Approximate values: calculated results with some random noise added.

Applied to a F–vacancy defect pair (F(O)–V(Si)) in sinoite (Si2N2O) (remark: the host may rearrange around F_O–v_Si(+1); a lower state of v_Si(+1) may be missing; v_Si can rearrange into a lower defect), approximate HSE06 gives the Eb for EF at the VBM (positive means attraction) as 2.34 eV.
At the approximate r2SCAN level, the Eb for Al(Y)⁰ + V(O)⁺ ⇌ (Al(Y)-V(O))⁺ (positive means attraction) for an Al–vacancy defect pair (Al(Y)–V(O)) in C-type Y2O3 is about 0.49 eV.
For the Eb for EF at the CBM (positive means attraction) of B on Si's site next to interstitial F in 4H-SiC (P63mc) (remark: B_Si–F_i can rearrange into a lower defect), approximate HSE06 yields -0.67 eV.
The approximate PBE0 number for the Eb for B(Si)⁰ + V(O)²⁺ ⇌ (B(Si)-V(O))²⁺ (positive means attraction) of B on Si's site next to a vacancy of O in HfSiO4 (I41/amd) is about 2.02 eV.
In approximate HSE06, the Eb for F(O)⁺ + Ge(Y)⁺ ⇌ (F(O)-Ge(Y))²⁺ (positive means attraction) associated with a F–Ge defect pair (F(O)–Ge(Y)) in cubic Y2O3 is about -0.09 eV.
For the Eb for EF at the VBM (positive means attraction) for a Ca–Cl defect pair (Ca(Al)–Cl(O)) in α-Al2O3, the approximate HSE06 value is 0.15 eV.
The Eb for C(O)⁰ + N(O)⁻ ⇌ (C(O)-N(O))⁻ (positive means attraction) obtained with approximate r2SCAN for a C–N defect pair (C(O)–N(O)) in corundum (Al2O3) is about 0.7 eV.
Using approximate HSE06, we find that the Eb for EF at the VBM (positive means attraction) for a Hf–Hf defect pair (Hf(Al)–Hf(Al)) in rhombohedral AlLaO3 (#167) is 0.07 eV.
This section concerns a La–Zr defect pair (La(Al)–Zr(Al)) in α-Al2O3 (remark: some electrons of La_Al–Zr_Al(-2) may be the host's own), whose Eb for La(Al)⁰ + Zr(Al)⁻ + e⁻ ⇌ (La(Al)-Zr(Al))²⁻ (positive means attraction) in approximate HSE06 is about 0.68 eV.
The short answer is that the approximate r2SCAN Eb for Ga(Si)⁻ + Mg(Si)⁻ ⇌ (Ga(Si)-Mg(Si))²⁻ (positive means attraction) for a Ga–Mg defect pair (Ga(Si)–Mg(Si)) in 4H-SiC (#186) is -0.54 eV.
Evaluating the Eb for La(Zr)⁻ + H(i)⁻ ⇌ (La(Zr)-H(i))²⁻ (positive means attraction) for a La–H defect pair (La(Zr)–H(i)) in zircon (ZrSiO4) with approximate HSE06 gives -0.10 eV.
Our approximate HSE06 estimate of the Eb for EF at the VBM (positive means attraction) for an In–Li defect pair (In(Ga)–Li(i)) in zinc blende GaAs (#216) is 0.0 eV.
Approximate HSE06 Eb for EF at midgap (positive means attraction) for a Sr–H defect pair (Sr(Hf)–H(i)) in ordered Hf0.5Zr0.5O2 (#7, ordered alloy structure): about 0.43 eV.
The Eb for V(Si)⁻ + O(i)⁰ ⇌ (V(Si)-O(i))⁻ (positive means attraction) obtained with approximate r2SCAN for a vacancy–O defect pair (V(Si)–O(i)) in 4H-SiC (remark: v_Si–O_i can rearrange into a lower defect; v_Si can rearrange into a lower defect) is about 2.26 eV.
With exchange and correlation described by approximate HSE06, the Eb for EF at midgap (positive means attraction) for O on N's site next to O on N's site in wurtzite AlN (P63mc) is -0.77 eV.
